Estimates, from a fitted model

ML-estimated mean atomic volume [Å³]
Rb₂H₆TeSO₁₀ (C2/c, no. 15) = 12.60
SbH₄Br₆N = 22.7
Er₁₀Al₃Rh = 25.9
KNa₂SmSi₈S₂₄ = 24.6
TmPS = 18.89
NdNb₅O₁₂ = 12.38
SiH₁₄C₄Cl₂OF₅ = 11.18
MnF₄C₃SClN₃ = 16.26
Cu₁₀Cd₂Sb₄Te₁₃ = 26.7
K₃TlPt₀.₄Au₄.₆ = 25.7
MnZn₃O = 13.67
KVO₂F₂ = 14.86
Rb₂Al₂In₂O₇ = 14.96
KH₃TeSO₈ = 12.14
La₂BeCdTe₅ = 29.9
BiSBr₀.₈Cl₀.₂ (Pnma, no. 62) = 26.4